# A fitted model's guesses for materials that may not exist (not first-principles results)

According to ML-r²SCAN, SiGe(110) with an Y<sub>5</sub>Sn<sub>3</sub> overlayer has an interface energy of -0.1 J/m².